PYBr6 in C2 by ML-HSE -> estimated electronic band gap 3.59 eV
WRh in Pmma, Rh and W on each other's sites, charge: 0 by ML-r²SCAN -> defect formation energy E_form of a closely spaced antisite pair 0.95 eV
HgNa2K2P2 in R-3m by ML-r2SCAN and r2SCAN+rVV10 -> static k value 8.0
Pt5Mn2Rh2 in I4/mmm, (110) slab by ML-r²SCAN -> electron work function 4.96 eV
PdAg2O2 in Immm, Pd_Ag center by ML-HSE (remark: further charges may be stable) -> (0/1-) thermodynamic transition level above the valence band edge 1.09 eV
ZnPt5As in P4/mmm, (101) slab by ML-r²SCAN -> electron work function 4.94 eV
P21/m Bi2In4S9(100) on Fd-3m C(111), fit 2 by ML-r2SCAN+rVV10 with HSE06 band edges -> VBM of the film relative to the substrate 0.00 eV
ZnMg3O4 in P-43m, F_O center by ML-HSE (remark: further charges may be stable) -> (1+/0) thermodynamic transition level above the valence band edge 4.31 eV
Gd2CaTe4 in I-42d by ML-r²SCAN -> static k value 25.9
Ce2CaRb2Se6 in R-3c by ML-r2SCAN+rVV10 -> effective mass (holes) 2.34 mₑ
P3-type VNaS2, (11-20) slab by ML-r²SCAN -> E_vac − E_VBM 4.11 eV
Sn2V in P6222, V–Sn antisite pair, charge: 0 by ML-r²SCAN -> defect formation energy E_form of a closely spaced antisite pair 2.27 eV